Provenance: each value below was estimated by a machine-learned model emulating the named method, and none was calculated or measured. Some random noise has been added.

For the defect in α-germanium made by adding an extra Zn atom between lattice sites to a monovacancy with four Al substituted in its first shell, the incremental binding energy (separate cluster and interstitial minus the combined complex, all neutral) at the ML-HSE06 level of theory is 2.3 eV.
For a system consisting of the Al_i defect at the interface between ruthenium dioxide and SiGe(100) (remark: an idealized interface), the ML-r²SCAN segregation energy per dopant atom is about -5.0 eV.
The relaxed work of separation for the interface between zinc(0001) and C-terminated tungsten carbide (0001) (tungsten carbide type) containing 3.9 atoms of H per square nanometre (remark: not checked against measurements), according to ML-r²SCAN, is 2.19 J/m2.
The short answer is that the ML-r2SCAN+rVV10 work of adhesion (energy per area to part the interface into relaxed surfaces, leaving the impurity where the energy is lower) for the platinum(001)/PdCoO$_{2}$(01$\bar{1}$2) (delafossite type) boundary decorated with a sheet density of 4.4e14 O atoms per cm² (remark: this method has passed no lab check, and failed one on pairs that react) is 1.9 J/m2.
In ML-HSE06, the association energy for neutral pair from neutral constituents (energy cost of separating the pair) associated with a complex of a Cu-for-Hf substitution and a Hf-site vacancy in hafnium oxide HfO₂ (Pca2₁, #29) is -0.08 eV.
This section concerns a zirconium–hafnium defect pair (Zr(Ge)–Hf(Ge)) in α-quartz germanium oxide, whose complex binding energy (neutral pair from neutral constituents, positive = bound) in ML-HSE06 is 0.3 eV.
In the ML-HSE06 description of the (Se_O–Ruᵢ) defect complex in hafnon (HfSiO₄), the binding energy for neutral pair from neutral constituents (isolated defects minus complex) is 0.97 eV.
Next is one Si atom in place of a host Ge atom at an interface site in the a-Al$_{2}$Si$_{2}$O$_{7}$/germanium(100) stack (remark: an idealized interface; a learned potential made the glass), where ML-r²SCAN puts the best-site segregation energy (interface minus semiconductor interior) at -2.8 eV.
If you need the binding energy E_b (neutral defects, positive = bound) for the Ti–Sb complex (Ti(i)–Sb(O)) in monoclinic zirconium(IV) oxide, ML-HSE06 gives 1.93 eV.
Density functional theory with ML-r²SCAN puts the interfacial segregation energy for the Ge_Si substitutional defect sitting between the osmium (hcp) film and the silicon(111) surface (remark: an idealized interface) at -0.2 eV.
